Machine-learning estimates, not calculations

{"compound": "P21/c Pd7Se2(001) on I41/amd TiO2(112)", "method": "ML-predicted r2SCAN+rVV10", "remark": "this method failed a lab check: work of separation", "work of separation [J/m²]": 0.82}
{"compound": "TaGe2(0001)/Hf3Al3C5(0001) interface", "method": "ML-predicted r2SCAN+rVV10", "work of separation [J/m²]": 2.94}
{"compound": "Pd(100)/rhombohedral LaAlO3(01-12) interface", "method": "ML-predicted r2SCAN+rVV10", "remark": "this method failed a lab check: work of separation", "work of separation [J/m²]": 1.58}
{"compound": "Cu(100)/TbZn(110) interface", "method": "ML-predicted r2SCAN+rVV10", "work of separation [J/m²]": 2.77}
{"compound": "I41md TaP(103) on Fm-3m GeTe(111)", "method": "ML-predicted r2SCAN+rVV10", "remark": "this method failed a lab check: work of separation", "work of separation [J/m²]": 1}
{"compound": "LaCd(100)/KI(100) interface", "method": "ML-predicted r2SCAN+rVV10", "remark": "this method failed a lab check: work of separation", "work of separation [J/m²]": 0.37}
{"compound": "Au(100)/Hf2Te(001) interface", "method": "ML-predicted r2SCAN+rVV10", "work of separation [J/m²]": 1.85}
{"compound": "Mo2N(100)/HoHg(100) interface", "method": "ML-predicted r2SCAN+rVV10", "work of separation [J/m²]": 3.14}
{"compound": "body-centered cubic W(111)/ScSi(010) interface", "method": "ML-predicted r2SCAN+rVV10", "work of separation [J/m²]": 3.59}
{"compound": "YPd3(100)/Ir2Si(001) interface", "method": "ML-predicted r2SCAN+rVV10", "work of separation [J/m²]": 3.73}
{"compound": "CoSn(0001)/MgPd(100) interface", "method": "ML-predicted r2SCAN+rVV10", "work of separation [J/m²]": 3.03}
{"compound": "MgAu(100)/TiIr3(100) interface", "method": "ML-predicted r2SCAN+rVV10", "work of separation [J/m²]": 3.52}
{"compound": "Bi4Te3(10-14)/TlI(010) interface", "method": "ML-predicted r2SCAN+rVV10", "work of separation [J/m²]": 0.3}
{"compound": "monoclinic BiVO4(010)/CaTe(100) interface", "method": "ML-predicted r2SCAN+rVV10", "work of separation [J/m²]": 0.64}
{"compound": "Ti(0001) on HfGeO4(112) (scheelite structure)", "method": "ML-predicted r2SCAN+rVV10", "remark": "this method failed a lab check: a work of adhesion's change between two substrates", "work of separation [J/m²]": 3.95}
{"compound": "Ti3AlC2(0001)/NbAs(103) interface", "method": "ML-predicted r2SCAN+rVV10", "work of separation [J/m²]": 3.67}